Machine-learning estimates for materials that may not exist (not simulated directly):

Q: What does ML-r²SCAN+rVV10 give for ZnScSnCl5 in C2/c, no. 15?
A: The atomisation energy per atom including spin-orbit effects is 3.55 eV/atom.

Q: What does ML-r2SCAN meta-GGA give for HfYIn4 in Imm2, no. 44?
A: The best-axis ρλ is 17.2 ×10⁻¹⁶ Ω m².

Task: estimate the ML-r2SCAN meta-GGA result for Rb3LiZn2Mo4O16 in I-42d, no. 122 (at a temperature of 300 K).
Answer: lattice thermal conductivity at a crystallite size of 100 nm 0.53 W/m·K

Q: What does ML-r2SCAN meta-GGA give for C12H12Cl3NO2 in P-1, no. 2?
A: The energy separation between the two highest valence bands is 0.041 eV.